Surrogate-model predictions

1. β-Ga2O3 (C2/m, no. 12), substitutional strontium on the gallium site complexed with an interstitial fluorine atom: ML-estimated HSE pairing energy (isolated defects minus complex) for Sr_Ga^-1 + F_i^-1 → (Sr_Ga-F_i)^-2 0.36 eV
2. rutile O2Ti, titanium vacancy complexed with an interstitial lithium atom: surrogate HSE (remark: shallow levels aren't counted) ε(+1/-3) − E_v 1.01 eV
3. GaN, substitutional arsenic on the nitrogen site complexed with substitutional rhenium on the gallium site: surrogate HSE pairing energy (isolated defects minus complex) for As_N^0 + Re_Ga^+1 → (As_N-Re_Ga)^+1 0.56 eV
4. O4SiZr (I4_1/amd, no. 141), substitutional gallium on the silicon site complexed with substitutional tungsten on the zirconium site: ML-estimated HSE (remark: shallow levels aren't counted) ε(+1/0) − E_v 3.43 eV
5. 2H-WS2 (P63/mmc), Ti on W's site next to interstitial F: ML-predicted HSE pairing energy (isolated defects minus complex) for Fermi level in the middle of the gap -0.32 eV
6. AsGa, substitutional lithium on the gallium site complexed with substitutional selenium on the arsenic site: ML-HSE pairing energy (isolated defects minus complex) for Li_Ga^-2 + Se_As^+1 → (Li_Ga-Se_As)^-1 1.08 eV
7. GaP, substitutional selenium on the phosphorus site complexed with a gallium vacancy: estimated HSE pairing energy (isolated defects minus complex) for Se_P^+1 + V_Ga^-3 → (Se_P-V_Ga)^-2 1.75 eV
8. GaInO4Zn (P2/m, no. 10), substitutional phosphorus on the gallium site complexed with an oxygen self-interstitial, an ordered alloy: ML-HSE pairing energy (isolated defects minus complex) for P_Ga^+2 + O_i^-2 → (P_Ga-O_i)^0 2.06 eV
9. rutile GeO2, substitutional carbon on the germanium site complexed with substitutional lanthanum on the germanium site: ML-HSE pairing energy (isolated defects minus complex) for C_Ge^0 + La_Ge^+1 → (C_Ge-La_Ge)^+1 1.68 eV
10. sapphire (Al2O3), substitutional beryllium on the aluminum site complexed with substitutional hafnium on the aluminum site: estimated HSE (remark: shallow levels aren't counted) ε(0/-1) − E_v 7.21 eV
11. Si, substitutional lutetium impurity complexed with an interstitial nitrogen atom: surrogate HSE (remark: shallow levels aren't counted) ε(0/-1) − E_v 1.07 eV
12. CdTe (F-43m), Sn migration by the interstitial mechanism, zinc-blende, charge 0: estimated r²SCAN migration barrier 0.66 eV
13. 2H-Se2W (P6_3/mmc, no. 194), substitutional nitrogen on the selenium site complexed with substitutional silicon on the tungsten site: ML-estimated HSE (remark: shallow levels aren't counted) ε(0/-1) − E_v 0.31 eV
14. MgO (Fm-3m), Se on O's site next to a vacancy of O: estimated HSE pairing energy (isolated defects minus complex) for Se_O^+2 + V_O^+2 → (Se_O-V_O)^+4 -0.61 eV
15. SeZn, substitutional carbon on the selenium site complexed with an interstitial carbon atom: ML-predicted HSE pairing energy (isolated defects minus complex) for C_Se^-1 + C_i^+1 → (C_Se-C_i)^0 3.56 eV
16. 3C-CSi, substitutional indium on the carbon site complexed with an interstitial fluorine atom: ML-predicted HSE pairing energy (isolated defects minus complex) for In_C^0 + F_i^-1 → (In_C-F_i)^-1 0.91 eV